Estimated by a model fitted to DFT

Formula; Method; Remark; Work of separation [J/m²]
hexagonal Sc5Si3(10-10)/tetragonal AgLaOS(102) stack; estimated r2SCAN+rVV10; this method failed a lab check: work of separation; 2.2
cubic CoAl(110)/hexagonal Ho(0001) stack; estimated r2SCAN+rVV10; -; 3.35
hexagonal Ru(0001)/rhombohedral HgIn(11-20) stack; estimated r2SCAN+rVV10; -; 2.41
tetragonal Nb5Se4(100)/rhombohedral ScAlCO(01-12) stack; estimated r2SCAN+rVV10; this method failed a lab check: work of separation; 0.39
cubic LuRh2(110)/α-Al(111) stack; estimated r2SCAN+rVV10; -; 3.91
cubic C(111)/matlockite-type PbBrF(001) stack; estimated r2SCAN+rVV10; -; 0.2
NaCl-type NdTe(100)/cubic YH2(111) stack; estimated r2SCAN+rVV10; -; 0.91
monoclinic Pd5B2(100)/rhombohedral NaNO3(10-11) stack; estimated r2SCAN+rVV10; this method failed a lab check: work of separation; 0.63
orthorhombic CaTi2O4(001)/rhombohedral Ga2O3(10-11) stack; estimated r2SCAN+rVV10; this method failed a lab check: work of separation; 2.24
hexagonal YGa2(0001)/γ′-Cu3Al(021) stack; estimated r2SCAN+rVV10; -; 2.66
Cmcm ScGe(001) on R-3c CaCO3(10-14); estimated r2SCAN+rVV10; this method failed a lab check: work of separation; 1.17
cubic KBr(110)/cubic Si(100) stack; estimated r2SCAN+rVV10; -; 0.48
Mg(0001) deposited on B-ended MoB2(0001); estimated r2SCAN+rVV10; this method has passed no lab check, and failed one on pairs that react; 2.89
bcc Na(110)/tetragonal Ti2N(111) stack; estimated r2SCAN+rVV10; -; 1.09
Fm-3m CaSe(100) on Fm-3m Ba2MgWO6(100); estimated r2SCAN+rVV10; -; 1.38
monoclinic NbSb2(10-1)/cubic TiRu(111) stack; estimated r2SCAN+rVV10; -; 3.25
rhombohedral HgIn(01-12)/η′-Cu6Sn5(100) stack; estimated r2SCAN+rVV10; -; 1.36
cubic Ni3Ge(111)/rhombohedral Sb(01-15) stack; estimated r2SCAN+rVV10; -; 1.81
Im-3m Na(100) on Pm-3m FeNi3(100); estimated r2SCAN+rVV10; -; 1.48
orthorhombic SiS2(100)/antifluorite Be2C(111) stack; estimated r2SCAN+rVV10; -; 0.3
I41md TaAs(103) on I4/mmm MoSi2(101); estimated r2SCAN+rVV10; -; 2.17
tetragonal MoSi2(110)/L12 ThRh3(111) stack; estimated r2SCAN+rVV10; -; 3.85
tetragonal AuI(001)/tetragonal KGa3(112) stack; estimated r2SCAN+rVV10; -; 0.4
rhombohedral Ni3Se2(10-11)/fcc Cu(111) stack; estimated r2SCAN+rVV10; -; 1.86
hexagonal Yb3Si5(10-11)/trigonal CaMg2Bi2(0001) stack; estimated r2SCAN+rVV10; this method failed a lab check: work of separation; 1.19
Al(001) on TiO2(101) (rutile structure); estimated r2SCAN+rVV10; this method failed a lab check: a work of adhesion's change between two substrates; 1.36
hexagonal HfB2(11-20)/tetragonal CdGeAs2(110) stack; estimated r2SCAN+rVV10; this method failed a lab check: work of separation; 2.17
hexagonal Co(10-11)/cubic CrN(100) stack; estimated r2SCAN+rVV10; this method failed a lab check: work of separation; 2.2
hexagonal Nb2AlC(10-10)/hexagonal Zr(10-10) stack; estimated r2SCAN+rVV10; -; 3.1
Im-3m Li(110) on Fm-3m Mg2Si(111); estimated r2SCAN+rVV10; this method failed a lab check: work of separation; 1.05
face-centered cubic Ni(111)/trigonal CaI2(0001) stack; estimated r2SCAN+rVV10; this method failed a lab check: work of separation; 0.42
Y(0001) deposited on TiSi(110); estimated r2SCAN+rVV10; this method has passed no lab check, and failed one on pairs that react; 2.58